# Neural-network predictions for materials that may not exist (not simulated directly)

A sodium interstitial defect (Naᵢ) in lanthanum zinc pentaborate (space group P2₁/c) was studied in an ML model of the study of a defect (r2SCAN, against HSE06's band edges) (remark: further charges may be stable), where its ΔH_f of the defect at E_F = E_VBM + E_g/2 in its most favorable growth limit equals 2.2 eV.
amorphous Ga₅₅Ge₂₃S₁₇Si₅ was studied in an ML model of a learned potential, where its ρ equals 4.5 g/cm^3.
CaMgCuGa₂ (space group I-4m2) was studied in ML-r2SCAN, where its predicted band gap equals 0.0 eV.
Within ML-r2SCAN+rVV10 with HSE06 band edges, the Co(10-10) (P6₃/mmc)/NiO(100) (Fm-3m) interface (remark: this method failed a lab check) is found to have a barrier height Φ_Bn of 2.6 eV.
The bismuth vacancy (VBi) in Sr₂BiSbO₆ (space group C2/m) (in the growth that favours it most) was studied in ML-r2SCAN with HSE06 band edges (remark: further charges may be stable), where its defect formation energy at mid-gap equals -0.2 eV.
amorphous Te₆₃As₁₈Ge₁₁Se₈ was studied in ML-r2SCAN+rVV10 (remark: a learned potential made the glass), where its Young's modulus equals 19 GPa.
Within ML-HSE06, GaCr₂RhS₆ (space group R3) is found to have a predicted band gap of 1.5 eV.
β-K2SO4-type rubidium zinc bromide was studied in ML-HSE06, where its predicted band gap equals 5.0 eV.
Rh₂Ni₅Sn₄ (space group C2/m) was studied in ML-r2SCAN, where its plasma energy equals 3.4 eV.
Within ML-HSE06+SOC, the Al₀.₄₃₇₅Ga₀.₅₆₂₅As/In₀.₂₅Ga₀.₇₅As heterojunction on InP(001) (remark: this method failed a lab check) is found to have a valence band lineup (first layer measured from the second layer) of -0.2 eV.
Within ML-r2SCAN, La5IrAu2 (space group Pbam) is found to have a formation energy of -0.7 eV/atom.
amorphous Te₃₉Ge₃₂S₂₄Si₅ was studied in ML-r2SCAN+D3 (remark: a learned potential made the glass), where its formation energy equals -0.1 eV/atom.
the In₀.₂₅Al₀.₅₆₂₅Ga₀.₁₈₇₅As/AlAs heterojunction on GaAs₀.₀₆₂₅P₀.₉₃₇₅(110) was studied in ML-HSE06+SOC (remark: this method failed a lab check), where its valence band lineup (first layer measured from the second layer) equals 0.4 eV.
the AlAs₀.₁₂₅Sb₀.₈₇₅/Al₀.₉₃₇₅Ga₀.₀₆₂₅Sb heterojunction on GaSb(001) was studied in ML-HSE06+SOC (remark: this method failed a lab check), where its valence band lineup (first layer measured from the second layer) equals -0.1 eV.
amorphous La₂O₃-SiO₂ (37.9 mol% La₂O₃, balance SiO₂) was studied in ML-r2SCAN (remark: a learned potential made the glass), where its formation energy equals -3.4 eV/atom.
Bi₂ZrO₅ (space group P1) was studied in ML-r2SCAN+rVV10, where its electron effective mass m* equals 0.6 m_0.